Estimated by a model fitted to DFT

Task: estimate the estimated r²SCAN result for Mo hopping between interstitial positions in 3C-SiC (q=+2).
Answer: migration barrier 2.38 eV

Q: What does ML-r²SCAN give for Au hopping between interstitial positions in tetragonal ZrO<sub>2</sub> (q=+3)?
A: The migration barrier is 2.3 eV.